Estimates for ideal, clean interfaces

Crystal & Functional & Remark & Separation work [J/m²] \\
\hline
Pm-3m LaSn3(110) on P63/mmc Co(0001) & ML-estimated r2SCAN+rVV10 & - & 2.4 \\
cubic NbN(100) grown on cubic Na2S(110) & ML-estimated r2SCAN+rVV10 & this method failed a lab check: work of separation & 0.9 \\
rhombohedral PtCoO2(0001) grown on orthorhombic MgNb2O6(010) & ML-estimated r2SCAN+rVV10 & this method failed a lab check: work of separation & 2.6 \\
tetragonal V8N(100) grown on tetragonal BaSe3(101) & ML-estimated r2SCAN+rVV10 & this method failed a lab check: work of separation & 3.6 \\
Pnma HfSi(210) on Pm-3n Nb3Pt(100) & ML-estimated r2SCAN+rVV10 & - & 4.2 \\
cubic HoHg(110) grown on orthorhombic IrSi(101) & ML-estimated r2SCAN+rVV10 & - & 2.8 \\
tetragonal Pt3Ge(112) grown on cubic Ag(111) & ML-estimated r2SCAN+rVV10 & - & 2.5 \\
P63/mmc TiSe(10-10) on P4/mbm Ta3B2(111) & ML-estimated r2SCAN+rVV10 & - & 2.8 \\
tetragonal SrO2(001) grown on tetragonal Zr3GeO8(001) & ML-estimated r2SCAN+rVV10 & - & 1 \\
Fm-3m VH2(110) on P42/mnm CoF2(110) & ML-estimated r2SCAN+rVV10 & this method failed a lab check: work of separation & 1.4 \\
hexagonal MoP(10-11) grown on hexagonal VB2(10-11) & ML-estimated r2SCAN+rVV10 & - & 3.1 \\
rhombohedral B6O(01-12) grown on orthorhombic Bi2TeO6(010) & ML-estimated r2SCAN+rVV10 & - & 3.4 \\
cubic MgAg(110) grown on cubic Li2Te(111) & ML-estimated r2SCAN+rVV10 & this method failed a lab check: work of separation & 0.5 \\
orthorhombic Pd2B(101) grown on cubic VTc(110) & ML-estimated r2SCAN+rVV10 & - & 4.2 \\
monoclinic Nb2O5(100) grown on rhombohedral NaBiO3(0001) & ML-estimated r2SCAN+rVV10 & - & 0.4 \\
P-3m1 Ta2C(0001) on Fddd TiGe2(111) & ML-estimated r2SCAN+rVV10 & - & 3.8 \\